Properties predicted by machine learning for real and hypothetical materials (not simulated directly):

Calculations on the (211) facet of Ta2Co2In (space group #127) with ML-DFT (r2SCAN) yield an E_surf of 2.21 J/m^2.